These calculated values have been blurred a little, so none is exact

HfO2 in Pca21, Ti_Hf substitutional defect as a nearest neighbour of one F atom in place of a host O atom by approximate HSE06 → binding energy (positive if they attract) (F_O(+1) + Ti_Hf(-1) → F_O–Ti_Hf(0)) 0.62 eV